# Output of a DFT surrogate

the In0.3125Ga0.6875As0.6875P0.3125/GaPSb (Sb fraction 0.1875) heterojunction, pseudomorphic on In0.125Al0.875As(001) was studied in ML-HSE06 with spin–orbit coupling (remark: this method failed a lab check), where its hole barrier from the first layer into the second equals -0.14 eV.